Predictions of a model fitted to DFT for real and hypothetical materials.

We ran ML-r2SCAN+rVV10 on Li₂ScTl₂InAg₂Te₈ in P2₁, #4 and found that its compression modulus is 30 GPa.
We ran ML-r2SCAN+U on Zn₃WO₆ in R3, #146 and found that its compression modulus is 164 GPa.
We ran ML-r2SCAN meta-GGA on RhV₄S₈ in C2/m, #12 and found that its compression modulus is 77 GPa.
We ran ML-r2SCAN+rVV10 on Mg₂As₂Te₂S₃ in P3̄m1, #164 and found that its compression modulus is 43 GPa.
When C7H8ClNOZn in P212121 is calculated with ML-r2SCAN+rVV10, the compression modulus is 14 GPa.
When Mg₄SnGe in R3̄m, #166 is calculated with ML-r2SCAN+D4, the compression modulus is 50 GPa.
When Eu3Mg6Zr4Ga2Ag6 in R3m is calculated with ML-r2SCAN meta-GGA, the compression modulus is 62 GPa.
We ran ML-r2SCAN meta-GGA on Mn₃Pd₃Pt₂ in Pmmm, #47 and found that its compression modulus is 169 GPa.
We ran ML-r2SCAN meta-GGA on KRhTe2 in P-3m1 and found that its compression modulus is 44 GPa.
When TiFeCoCuP₄ in P4mm, #99 is calculated with ML-r2SCAN meta-GGA, the compression modulus is 162 GPa.
We ran ML-r2SCAN meta-GGA on Mg₅Au₄Bi in P4/mmm, #123 and found that its compression modulus is 73 GPa.
When Tl4TeSe5 in I4/m is calculated with ML-r2SCAN+rVV10, the compression modulus is 41 GPa.